Si5S9 in P2/m | ML-DFT-r2SCAN | shear modulus G 8.4 GPa
iridium in Fm-3m, dilute Ti impurity | ML-DFT-r2SCAN | solution energy E_sol (elemental solute reference) -2.86 eV
zirconium in P63/mmc, dilute Zn impurity | ML-DFT-r2SCAN | solution energy E_sol (elemental solute reference) -0.14 eV
Fm-3m TiC(100) on Pnma YF3(010) | ML-r2SCAN+rVV10 with HSE06 band edges (remark: this method failed a lab check) | Schottky barrier Φn 3.73 eV
Ga (010)/Nb2O5 (111) | ML-r2SCAN+rVV10 (remark: this method failed a lab check) | work of separation 0.76 J/m^2
junction between β-Ga1.75In0.25O3 and β-Al0.25In0.25Ga1.5O3, (001) orientation, at the in-plane lattice constant of β-Al1.25Ga0.75O3 | an ML model of a dielectric-dependent hybrid with spin–orbit coupling (remark: this method failed a lab check) | electron barrier from β-In0.25Ga1.75O3 into β-Al0.25In0.25Ga1.5O3 0.20 eV
Lu3Y on amorphous SiO2 | ML-DFT-r2SCAN (remark: a learned potential made the glass) | unrelaxed work of adhesion 3.82 J/m^2
Ba8Co4Mo3WO24 in P21/c | ML-r2SCAN+U | average electron effective mass 3.1 m0